| crystal | functional | remark | formation energy [eV per atom] |
|---|---|---|---|
| amorphous Ge47Co31Hf22 oxide | ML-r2SCAN+rVV10 | a learned potential made the glass | -2.24 |
| GeAsSbTe glass (atomic ratio Ge:As:Sb:Te = 8:22:6:64) | ML-r2SCAN+rVV10 | a learned potential made the glass | 0.09 |
| InSbSe glass (atomic ratio In:Sb:Se = 6:12:82) | ML-r2SCAN+rVV10 | a learned potential made the glass | -0.06 |
| Ta$_{17.8}$Al$_{15.1}$O$_{67.1}$ glass | ML-r2SCAN+rVV10 | a learned potential made the glass | -3.09 |
| La$_{31.2}$Sc$_{8.8}$O$_{60}$ glass | ML-r2SCAN+rVV10 | a learned potential made the glass | -3.70 |
| SbTeSe glass (atomic ratio Sb:Te:Se = 4:81:15) | ML-r2SCAN+rVV10 | a learned potential made the glass | 0.10 |
| amorphous Hf37As37Se26 | ML-r2SCAN+rVV10 | a learned potential made the glass | -0.98 |
| Sn$_{18.7}$In$_{12.7}$Zn$_{6}$O$_{62.5}$ glass | ML-r2SCAN+rVV10 | a learned potential made the glass | -1.74 |
| TiSbTeS glass (atomic ratio Ti:Sb:Te:S = 43:18:10:29) | ML-r2SCAN+rVV10 | a learned potential made the glass | -0.78 |
| amorphous Zr40Mo35Al25 oxide | ML-r2SCAN+rVV10 | a learned potential made the glass | -3.01 |
| SiC:H glass (20 at.% Si, 60 at.% C and 20 at.% H, density 1.965 g/cm³) | ML-r2SCAN+rVV10 | a learned potential made the glass | 0.34 |
| amorphous Al62B28Sr10 | ML-r2SCAN | a learned potential made the glass | -0.03 |
| Si$_{23.8}$Na$_{9.2}$Ba$_{2.7}$P$_{2.7}$O$_{61.6}$ glass | ML-r2SCAN+rVV10 | a learned potential made the glass | -2.85 |
| Si–Ga–O–N glass (21.2 at.% Si, 18.1 at.% Ga, 43.1 at.% O and 17.6 at.% N) | ML-r2SCAN+rVV10 | a learned potential made the glass | -1.99 |
| P$_{26.9}$Pb$_{3}$O$_{70.1}$ glass | ML-r2SCAN+rVV10 | a learned potential made the glass | -2.16 |
| amorphous Ge53As23S9Se15 | ML-r2SCAN+rVV10 | a learned potential made the glass | 0.02 |